ML estimates for real and hypothetical materials (not simulated directly)

According to ML-r²SCAN, the (013) face of monoclinic Ge6PY4 (P21) has a work function of 4.0 eV. At the ML-r²SCAN level, the (0001) face of hexagonal GaMg2Pd (P63/mmc) shows a work function of 2.9 eV.